Estimated by a model fitted to DFT

compound & case & theory & result \\
\hline
alpha-GaN & one N atom in place of a host Ga atom paired with Cl at a site normally held by N at nearest-neighbour distance & ML-HSE06 & binding energy in the neutral charge state 3.65 eV \\
monoclinic HfO2 & extra Fe atom between lattice sites directly beside Ti on the Hf sublattice & estimated HSE06 & energy gain upon Ti_Hf(-2) + Fe_i(0) → Ti_Hf–Fe_i(-2) 0.51 eV \\